Read every value below as a machine-learned estimate of what the stated method would give, not as a calculation or measurement. Some random noise has been added.

Evaluating the segregation energy (final minus initial energy as the dopant leaves the semiconductor interior for the best interface site) for N at an interstitial site at the interface that Ge(110) forms with Be (remark: an idealized interface) with ML-r2SCAN gives -3.9 eV.
With exchange and correlation described by ML-r2SCAN, the segregation energy (energy change on moving the dopant from inside the semiconductor to its most stable interface site) for interstitial Na where ScNi2Ga meets Si(111) (remark: an idealized interface) is -1.21 eV.
Within ML-r2SCAN, the segregation energy per atom (most stable interface position minus a position inside the semiconductor) for interstitial Al at the plane of contact between Pt2Ge and Si(001) (remark: an idealized interface) comes to -4.6 eV.
Next is the N interstitial placed at the Nb3Ge-on-Si(001) interface (remark: an idealized interface), where ML-r2SCAN puts the solute segregation energy (energy with the dopant at its preferred interface site less that with it in the semiconductor) at -2.3 eV.
When the Si_Ge substitutional defect at the interface of Ge(111) with an overlayer of Tl (hcp) (remark: an idealized interface) is treated with ML-r2SCAN, the interfacial dopant segregation energy is -0.21 eV.
